Predictions of a model fitted to DFT (not simulated directly):

When ReO₃ on a Si(100) substrate, with interfacial Au is calculated with ML-r²SCAN with HSE06 band edges (remark: this method failed a lab check), the n-type Schottky barrier is 0.52 eV.

We ran ML-r2SCAN on Al₃AsS₃ (R3m) and found that its predicted E_gap is 1.90 eV.